Compound & Functional & Remark & Valence offset (film less substrate) [eV] \\
\hline
Pnma BaCO3(001) on R-3c AlF3(0001) & ML-r2SCAN+rVV10 with HSE06 band edges & - & 5.97 \\
film of rhombohedral KSmS2 (10-14) on cubic GaAs (100) & ML-r2SCAN+rVV10 with HSE06 band edges & 4f levels left out & -1.94 \\